Machine-learning estimates, not calculations

formula & symmetry & case & functional & energy barrier for diffusion (excluding formation) [eV] \\
\hline
CdTe & F-43m & migration of interstitial silicon, zinc-blende, charge +4 & ML-HSE06 & 1.35 \\